Surrogate-model predictions

2H-WS2, first-neighbour pair formed by the Ge_W substitutional defect and Ti on the W sublattice by ML-estimated HSE06 (remark: shallow levels aren't counted) => ε(-2/-3) above the valence band maximum 1.32 eV